A fitted model's guesses for possibly hypothetical materials:

Calculations on orthorhombic RaB₄S₇ (Pmn2₁) with ML-r2SCAN+D4 yield a κL (avg., isotopically pure, 300 K, r2SCAN-BTE) of 6 W/mK.